bilayer TaNi2Se3 by ML-r2SCAN+rVV10 (remark: this method failed a lab check) → interlayer separation energy 0.34 J/m2
AgMg(110) on SiO2(0001) (quartz structure) by ML-r2SCAN+rVV10 (remark: this method failed a lab check) → work of separation (WoS) 0.2 J/m2
ordered CaTe0.25S0.75 in R3m, neutral Te monovacancy, tellurium chemical potential at its upper limit by ML-r2SCAN+rVV10 → defect formation energy 3.2 eV
Hf5Th5S8O12(01-15) surface in R-3 by ML-r²SCAN → valence band maximum below the vacuum level 5.6 eV
Ti3Ir/Ge(110) stack by ML-r²SCAN → energy per unit interface area 0.1 J/m2
amorphous Si67Ni25Zr8 oxide by ML-r2SCAN+rVV10 (remark: a learned potential made the glass) → formation energy -2.8 eV per atom
amorphous Ni59Hf22Ta19 oxide by ML-r2SCAN+rVV10 (remark: a learned potential made the glass) → mass density 7.6 g/cm³
Li6Th2Co5Si9 in P-4m2 by ML-PBEsol with spin–orbit coupling → bulk resistivity at room temperature 39 μΩ·cm
ZnAl2GeN4 in Pmn2_1 by ML-r2SCAN+rVV10 → bulk modulus B 204 GPa
Sr2ZnSbN in P4/mmm, (113) surface by ML-r²SCAN → surface energy 0.7 J/m2
LiRhAl2 in Cmcm by ML-r²SCAN → shear modulus 54 GPa
ZnCdSnTe2S6 in P-1 by ML-r2SCAN+rVV10, averaged at 300 K → mean hole effective mass m_h* 1.2 m₀